Properties predicted by machine learning (not calculations):

| compound | symmetry | case | theory | remark | result |
|---|---|---|---|---|---|
| Rh | Fm-3m, #225 | isolated Ni solute atom | ML-r²SCAN | - | dissolution energy from the elemental solute 0.2 eV |
| melt-quenched amorphous Sn<sub>15</sub>Si<sub>16</sub>Sb<sub>57</sub>S<sub>12</sub> | - | - | ML-r2SCAN+D3 | a learned potential made the glass | predicted bandgap without tail states 1.1 eV |
| YbRe<sub>3</sub>O<sub>12</sub> | P6<sub>3</sub>/m, #176 | O interstitial, under the most favorable growth conditions for the defect | ML-r2SCAN with HSE06 band edges | further charges may be stable | energy of defect formation with the Fermi level at the gap centre 2.3 eV |
| amorphous Ti70V30 oxide | - | - | ML-r2SCAN+rVV10 | a learned potential made the glass | Young's modulus 102 GPa |
| Zn<sub>0.3125</sub>Cd<sub>0.6875</sub>Se–Hg<sub>0.25</sub>Zn<sub>0.75</sub>S<sub>0.0625</sub>Se<sub>0.9375</sub> heterointerface on Zn<sub>0.375</sub>Cd<sub>0.625</sub>Se(001) | - | - | ML-HSE06+SOC | this method failed a lab check | conduction-band offset (Hg<sub>0.25</sub>Zn<sub>0.75</sub>S<sub>0.0625</sub>Se<sub>0.9375</sub> minus Zn<sub>0.3125</sub>Cd<sub>0.6875</sub>Se) 0.0 eV |
| amorphous SiO2/HfO2 with an oxide layer of 75% Ti and 25% Mg | - | - | ML-r²SCAN | a learned potential made the glass; this method failed a lab check; the HfO2 is largely crystalline | threshold voltage shift -0.13 V |
| FeCo<sub>6</sub>Ni(101) surface | Amm2, #38 | - | ML-r²SCAN | - | E<sub>ad</sub> of H using r²SCAN -0.6 eV |
| melt-quenched amorphous 27.9Ta<sub>2</sub>O<sub>5</sub>-52.9BaO-19.1Al<sub>2</sub>O<sub>3</sub> (mol%) | - | - | ML-r2SCAN+rVV10 | a learned potential made the glass | mass density (ρ) 6.0 g cm⁻³ |
| Zn<sub>12</sub>Hg<sub>8</sub>Te<sub>5</sub>S<sub>15</sub> | P-6, #174 | - | ML-r²SCAN | - | predicted band-gap energy 0.6 eV |
| melt-quenched amorphous Nb<sub>19</sub>Ga<sub>6</sub>B<sub>8</sub>Se<sub>67</sub> | - | - | ML-r2SCAN+rVV10 | a learned potential made the glass | Young's modulus 27 GPa |
| AlGaCu<sub>2</sub>Te<sub>8</sub>P<sub>2</sub> | Cc, #9 | - | ML-r²SCAN | - | electronic contribution to the dielectric constant from r2SCAN 13 |
| Y<sub>3</sub>Co<sub>3</sub>Si | C2/m, #12 | - | ML-r²SCAN | - | formation energy -0.3 eV atom⁻¹ |